Properties predicted by machine learning for real and hypothetical materials (not calculations)

ML-r2SCANh predicts that trigonal BaAlSiO4F (space group P3, #143) (remark: without LO-TO splitting) has a highest optical phonon frequency at Γ of 1056 cm-1.

ML-HSE06 predicts that Si23H16Se (space group P-1) has an estimated band gap of 2.13 eV.

ML-r2SCAN gives monoclinic LaAl3Mo4N12 (space group C2/m, #12) an electronic contribution to the dielectric constant of 7.18.

ML-r2SCAN+rVV10 predicts that amorphous Nb-Bi-Ti-O (cation ratio Nb:Bi:Ti = 61:33:6) (remark: a learned potential made the glass) has a modulus of elasticity of 64 GPa.

ML-r2SCAN+rVV10 predicts that cubic RuSi (110) grown on rhombohedral CdCl2 (0001) (remark: this method failed a lab check) has an ideal work of separation (W_sep) of 0.24 J/m².

ML-HSE06 + SOC predicts that In0.5625Ga0.4375As/AlAs0.6875P0.3125 on Al0.875Ga0.125As(110) (remark: this method failed a lab check) has an E_c(second layer) - E_c(first layer) of 0.37 eV.

ML-HSE06 gives the point defect Zn_In in triclinic In3AsSe6 (space group P-1, #2) (remark: further charges may be stable) a transition level ε(1+/0) measured from the VBM of 0.23 eV.

ML-r2SCAN gives orthorhombic Ca4NiGe3 (space group Pmm2, #25) an intraband plasma frequency of 2.75 eV.

ML-r2SCAN+rVV10 with HSE06 band edges gives trigonal BaMg2P2 (0001) grown on cubic GaAs (110), lattice match 3 an E_v(film) - E_v(substrate) of -0.61 eV.

ML-r2SCAN+rVV10 gives Sc6Ba2O (space group P-3m1) a B_0 of 40.4 GPa.

ML-r2SCAN predicts that the neutral point defect V_N in cubic Hf2SnN4 (space group Fd-3m, #227) (at the N-rich extreme) has an E_form of 1.64 eV.

ML-r2SCAN predicts that the (010) facet of orthorhombic ordered YSi0.5Ge1.5 (space group Pnma, #62) has an E_vac − E_F of 3.98 eV.